{"formula": "amorphous SiO2/HfO2 stack with an oxide layer whose cations are 50% europium and 50% tungsten at a combined areal density of 3.6×10¹⁴ cm⁻²", "xc": "ML-r2SCAN", "remark": "a learned potential made the glass; this method failed a lab check; the HfO2 is largely crystalline", "threshold voltage shift ΔVth [V]": -0.291}
{"formula": "Sr4Sb2O", "sg": "I4/mmm", "case": "(001) slab", "xc": "ML-r2SCAN+rVV10", "valence band maximum below the vacuum level [eV]": 3.51}
{"formula": "ZrH on InP(001)", "xc": "ML-r2SCAN with HSE06 band edges", "remark": "this method failed a lab check", "n-type SBH [eV]": 0.26}
{"formula": "interface between Fe (110) and pseudobrookite-structured Ta3N5 (011)", "xc": "ML-r2SCAN+rVV10", "remark": "this method failed a lab check", "work of interfacial separation per unit area [J/m^2]": 2.37}
{"formula": "Ca4Sb2O", "sg": "I4/mmm", "case": "fluorine-for-oxygen substitution (F_O)", "xc": "ML-HSE06", "remark": "further charges may be stable", "charge-state transition level (+/0) referenced to the VBM [eV]": 1.56}
{"formula": "Er2MnNb4Si3", "sg": "P3m1", "case": "(11-20) surface", "xc": "ML-RPBE", "adsorption energy of CH3 calculated with the RPBE functional [eV]": -0.09}
{"formula": "film of RhPb on Si (110)", "xc": "ML-r2SCAN", "interfacial energy [J/m^2]": -0.71}
{"formula": "Li8Ge2TeSe7", "sg": "P21/m", "xc": "ML-r2SCAN", "bulk modulus K [GPa]": 25.6}
{"formula": "CeNa2GeTe4", "sg": "P2/m", "xc": "ML-r2SCAN", "isotopically pure average lattice thermal conductivity at 300 K (r2SCAN, BTE) [W/(m·K)]": 0.97}
{"formula": "crystalline Ru3W on amorphous HfO2 with 4.5 O/nm² between them", "xc": "ML-r2SCAN", "remark": "a learned potential made the glass; this method failed a lab check", "effective work function [eV]": 4.69}
{"formula": "SnScC2", "sg": "P63/mmc", "case": "(20-21) slab", "xc": "ML-RPBE", "adsorption energy of COOH calculated with the RPBE functional [eV]": -1.13}
{"formula": "Ni2ErSi2", "sg": "I4/mmm", "case": "(301) slab", "xc": "ML-RPBE", "ΔE_N (RPBE) [eV]": -0.85}
{"formula": "InAg3GeO5", "sg": "Cmc21", "xc": "ML-HSE06", "electronic part of the relative permittivity (εel)": 4.49}
{"formula": "Be2Cu7Si2Pt4", "sg": "R-3c", "xc": "ML-r2SCAN", "heat of formation [eV per atom]": -0.32}
{"formula": "anticotunnite lithium oxide", "case": "indium-for-lithium substitution (In_Li), under the most favorable growth conditions for the defect", "xc": "ML-r2SCAN with HSE06 band edges", "remark": "further charges may be stable", "formation energy for EF in the middle of the band gap [eV]": 3.06}
{"formula": "Fe2IrLa4Si3HCl", "sg": "P3m1", "xc": "ML-PBEsol", "G-modulus [GPa]": 36.9}
{"formula": "TiNiK2O4", "sg": "Pca21", "xc": "ML-HSE06", "electronic part of the relative permittivity (εel)": 3.00}
{"formula": "Ca2Co2BiTe6O8", "sg": "P21/m", "case": "(100) surface", "xc": "ML-r2SCAN+rVV10", "surface energy σ [J/m^2]": 0.37}
{"formula": "tetragonal BiOCl (001)/cubic MgS (100) interface", "xc": "ML-r2SCAN+rVV10 with HSE06 band edges", "valence band offset (BiOCl relative to MgS) [eV]": -2.50}
{"formula": "monolayer Bi2Te3 on Bi(0001)", "xc": "ML-r2SCAN+rVV10 with HSE06 band edges", "remark": "this method failed a lab check", "n-type SBH [eV]": -0.73}
{"formula": "amorphous Si56V40Y4 oxynitride with 20% N", "xc": "ML-HSE06", "remark": "a learned potential made the glass", "estimated band gap (tail states included) [eV]": 3.28}
{"formula": "GaVNb6", "sg": "Pm-3", "xc": "ML-r2SCAN", "plasma energy [eV]": 3.14}
{"formula": "non-crystalline Si–N–H (12 at.% Si, 74 at.% N and 14 at.% H, ρ = 2.106 g/cm³)", "xc": "ML-r2SCAN+rVV10", "remark": "a learned potential made the glass", "Young's modulus [GPa]": 99}
{"formula": "Pt4PdCo3", "sg": "P-1", "xc": "ML-r2SCAN", "estimated energy gap [eV]": 0.00}
{"formula": "β-Mo2N (001)/trigonal La2O3 (0001) interface", "xc": "ML-r2SCAN+rVV10", "remark": "this method failed a lab check", "interface separation energy [J/m^2]": 1.58}
{"formula": "AsPO5", "sg": "P41212", "xc": "ML-r2SCAN", "bulk modulus K [GPa]": 143}
{"formula": "MgCoO5V", "sg": "P-1", "xc": "ML-HSE06", "estimated energy gap [eV]": 3.01}
{"formula": "amorphous Te68V32 oxide", "xc": "ML-HSE06", "remark": "a learned potential made the glass", "estimated band gap (tail states included) [eV]": 3.20}
{"formula": "Th2CdCaBa3N6", "sg": "P-1", "xc": "ML-r2SCAN", "bulk modulus K [GPa]": 83}
{"formula": "CoTh2", "sg": "P3121", "xc": "ML-r2SCAN", "heat of formation [eV per atom]": -0.10}
{"formula": "monolayer ZrSe2 on CoSi2(111)", "xc": "ML-r2SCAN+rVV10 with HSE06 band edges", "remark": "this method failed a lab check", "n-type SBH [eV]": 0.30}
{"formula": "HfLaSbO5", "sg": "Pca21", "xc": "ML-HSE06 with spin-orbit coupling where it matters, over all directions", "electron effective mass m* [mₑ]": 0.81}